Machine-learning estimates, not calculations

Calculations on a complex of substitutional B on the In site and Mg occupying one In site at nearest-neighbour separation in zinc-blende InP with surrogate HSE06 yield a neutral-state association energy of 0.02 eV.
With ML-estimated HSE06, we obtain for the Cd_In-Sr_Ga complex in In0.5Ga0.5As, with In and Ga in alternate (001) planes (the real alloy is mostly random) a binding energy (positive if they attract) (Fermi level at the valence band's top) of 0.31 eV.
With ML-HSE06, we obtain for a complex of the Si vacancy and a C interstitial in silicon a stabilization energy of the pair in v_Si(0) + C_i(0) → v_Si–C_i(0) of 3.23 eV.
Calculations on the Fe-on-Hf substitution paired with the La-on-Hf substitution at nearest-neighbour distance in monoclinic HfO2 [P21/c] with ML-HSE06 yield a binding energy (positive if they attract) (Fe_Hf(+1) + La_Hf(-1) → Fe_Hf–La_Hf(0)) of 0.84 eV.
Calculations on the nearest-neighbour configuration of Zn on the Ga sublattice and Na substituting for Ga in wurtzite GaN with ML-HSE06 yield a binding energy (positive if they attract) (Na_Ga(-1) + Zn_Ga(-1) → Na_Ga–Zn_Ga(-2)) of -0.09 eV.
With ML-estimated HSE06, we obtain for lanthanum substituting for zirconium next to a Cu_i interstitial in zircon (ZrSiO4) a fixed-charge binding energy for La_Zr(-1) + Cu_i(-1) → La_Zr–Cu_i(-2) of 0.02 eV.
With ML-estimated HSE06, we obtain for the first-neighbour pair formed by one Be atom in an interstitial position and the F interstitial in α-SnO a binding energy (positive if they attract) (between neutral defects) of 1.41 eV.
Calculations on As substituting for N next to a Se atom occupying a N site in wurtzite AlN [P63mc] with surrogate HSE06 yield a neutral binding energy of 0.18 eV.
Calculations on a Na_i interstitial beside Zn on the W site in bulk 2H-WSe2 with ML-estimated HSE06 yield an energy released by the reaction Zn_W(-2) + Na_i(+1) → Zn_W–Na_i(-1) of 0.98 eV.
With ML-predicted HSE06, we obtain for Ta replacing a Ga atom next to a Li atom at an interstitial site in β-Ga2O3 a binding energy of the +1 complex of 0.12 eV.
With surrogate HSE06, we obtain for the Ca_Al substitutional defect immediately neighbouring substitutional F on the O site in alpha-Al2O3 a pair binding energy for a Fermi level at the conduction band's bottom of 0.55 eV.
With ML-predicted HSE06, we obtain for a vacant O site directly beside one Ni atom in place of a host Ge atom in rutile GeO2 [P42/mnm] an equilibrium binding energy at mid-gap of 2.56 eV.
Calculations on the As_C substitutional defect as a nearest neighbour of a single Ni interstitial in C [Fd-3m] with estimated HSE06 yield a binding energy (positive if they attract) (between neutral defects) of 2.64 eV.
With estimated HSE06, we obtain for a C_Ga substitution paired with interstitial lithium in zinc-blende GaAs a Fermi-level-dependent binding energy at the valence band's top of -0.2 eV.
Calculations on Al on La's site next to interstitial Cl in hexagonal La2O3 with estimated HSE06 yield a defect-pair binding energy for Al_La(0) + Cl_i(+1) → Al_La–Cl_i(+1) of 0.62 eV.
With estimated HSE06, we obtain for chlorine replacing an oxygen atom next to phosphorus substituting for aluminum in rhombohedral LaAlO3 [R-3c] a binding energy of the pair in charge state +1 of 0.48 eV.
Calculations on Ca substituting for Si in the first coordination shell of Al at a site normally held by Si in α-quartz SiO2 with estimated HSE06 yield a binding energy (Fermi level at mid-gap) of -1.1 eV.
With ML-HSE06, we obtain for a complex of arsenic in place of one oxygen atom and an indium interstitial in c-In2O3 a binding energy for E_F pinned at mid-gap of 0.02 eV.
With estimated HSE06, we obtain for one Re atom in place of a host Ti atom and one Li atom in an interstitial position on neighbouring sites in rutile TiO2 a binding energy, neutral complex from neutral partners of 0.24 eV.
Calculations on Pd on Ge's site next to interstitial Cu in diamond-cubic Ge with estimated HSE06 yield a binding energy of the neutral pair of 1.02 eV.
Calculations on Lu on Zn's site next to Mg on Zn's site in wurtzite ZnO with ML-predicted HSE06 yield a binding energy with pair and constituents neutral of 0.01 eV.
With estimated HSE06, we obtain for the nearest-neighbour configuration of Al occupying one In site and an interstitial Mn atom in crystalline InGaZnO4, with Ga and Zn ordered in rows a charge-conserving binding energy for Al_In(0) + Mn_i(+2) → Al_In–Mn_i(+2) of 0.47 eV.
With surrogate HSE06, we obtain for the Ta_Si-Ti_Si pair in β-Si3N4 a stabilization energy of the pair in Ta_Si(+1) + Ti_Si(-1) → Ta_Si–Ti_Si(0) of 1.05 eV.
Calculations on Al on Si's site next to Sn on Si's site in 4H-SiC with surrogate HSE06 yield a binding energy (positive if they attract) (Al_Si(0) + Sn_Si(0) → Al_Si–Sn_Si(0)) of 0.02 eV.
With ML-HSE06, we obtain for the 1NN complex of the As_Zn substitutional defect with the Co interstitial in zinc-blende ZnTe a binding energy with pair and constituents neutral of 1.69 eV.
With estimated HSE06, we obtain for the nearest-neighbour pair of the Al-on-Hf substitution and the Na_i defect in HfZrO4 [Pc] (an ordered alloy) an association energy for Al_Hf(-1) + Na_i(+1) → Al_Hf–Na_i(0) of 0.89 eV.
With ML-estimated HSE06, we obtain for Ge on Y's site next to Mg on Y's site in bixbyite Y2O3 a binding energy of the complex formed via Ge_Y(-1) + Mg_Y(-1) → Ge_Y–Mg_Y(-2) of -0.01 eV.
Calculations on substitutional molybdenum on the silicon sublattice paired with a H_i interstitial in hafnon (HfSiO4) with ML-HSE06 yield a binding energy for E_F pinned at the valence band's top of -0.7 eV.
Calculations on an extra, interstitial C atom next to a Li interstitial in zinc-blende AlAs with surrogate HSE06 yield a binding energy (positive if they attract) (Fermi level at the conduction band's bottom) of 1.43 eV.
Calculations on the Si monovacancy and the Sn_Ge substitutional defect side by side in zinc-blende SiGe (an ordered alloy) with estimated HSE06 yield a binding energy (positive if they attract) (Sn_Ge(0) + v_Si(-2) → Sn_Ge–v_Si(-2)) of 0.75 eV.